Machine-learning estimates, not calculations

C on Ge's site next to interstitial Na in rutile GeO2 was studied in surrogate HSE06, where its association energy for C_Ge(0) + Na_i(+1) → C_Ge–Na_i(+1) equals 0.64 eV.